Approximate values: calculated results with some random noise added.

The grain boundary segregation energy per defect obtained with approximate r2SCAN (Ansatz, on a learned potential's structure, coarse mesh) for a (11-24) grain boundary in Ru with S in hole 1 and S in hole 2 and S for its tight atom is about -1.56 eV.
Applied to a Σ27(552) grain boundary in Mo, second form, with its roomy atom taken out, approximate r2SCAN (Ansatz, on a learned potential's structure, mesh ang: 32) gives the grain boundary segregation energy per defect as -0.7 eV.
Within the approximate r2SCAN (Ansatz, relaxing) approximation, the grain boundary segregation energy per defect for a Σ3(111) grain boundary in W with its roomy atom taken out and its tight atom taken out takes the value about -3.37 eV.
The value we adopt for the approximate r2SCAN meta-GGA grain boundary segregation energy per defect of a (11-21) grain boundary in Ru with S in hole 1 is about -1.0 eV.
According to approximate r2SCAN meta-GGA, the grain boundary segregation energy per defect for the C-segregated Σ11(332) GB of Cu (2× cell, interstitial position 1) equals -1.0 eV.
Property: grain boundary segregation energy per defect; system: a Σ11(113) grain boundary in Cu with O in hole 1 and O in hole 2, in a 2-fold cell; approximate r2SCAN meta-GGA value: -0.9 eV.
The approximate r2SCAN (Ansatz, on a learned potential's structure, coarse mesh) data give the grain boundary segregation energy per defect for a Σ27(115) copper grain boundary with sulfur replacing the host atom at the spacious site in a cell enlarged by a factor of 2 as about -0.85 eV.
Result for a Σ5(210) CSL boundary in Cu decorated with C at interstice no. 1, approximate r2SCAN (VASP, on a learned potential's structure, mesh ang: 32) level, grain boundary segregation energy per defect: -0.6 eV.
Here the grain boundary segregation energy per defect for the S-doped Cu Σ17(530) grain boundary (spacious substitutional site) is given by approximate r2SCAN (Ansatz, on a learned potential's structure, mesh ang: 32) as about -0.61 eV.
For a system consisting of a Σ3 twist (110) grain boundary in Mo with S for its roomy atom and S for its tight atom, the approximate LDA (VASP, on a learned potential's structure, mesh ang: 32) grain boundary segregation energy per defect is -0.9 eV.
System: a Σ5(210) grain boundary in Mo with O in hole 1 and S in hole 2 and its roomy atom taken out, in a 2-fold cell; functional: approximate r2SCAN (Ansatz, on a learned potential's structure, grain ang: 14, mesh ang: 32, relaxed ang: 10); grain boundary segregation energy per defect: about -2.05 eV.
The grain boundary segregation energy per defect obtained with approximate r2SCAN meta-GGA for a Σ11(113) copper grain boundary containing an interstitial oxygen impurity at site 1 is about -1.08 eV.
Q: What is the approximate LDA (VASP, on a learned potential's structure, mesh ang: 32) grain boundary segregation energy per defect for a (10-11) grain boundary in Ru with C at interstitial sites 2 and 3? A: about -0.70 eV.
In approximate r2SCAN (Ansatz, on a learned potential's structure, mesh ang: 45), the grain boundary segregation energy per defect associated with Ru (10-12) GB structure 2 with C_i at site 3 and C_Ru at the loose site is 0.14 eV.
For a Σ13(134) Cu grain boundary with S at interstitial site 1, approximate r2SCAN meta-GGA gives the grain boundary segregation energy per defect as about -1.1 eV.
The value we adopt for the approximate r2SCAN (Ansatz, on a learned potential's structure, mesh ang: 32) grain boundary segregation energy per defect of a Σ = 19 (116) grain boundary in W with B inserted into cavity 2 is about -3.9 eV.
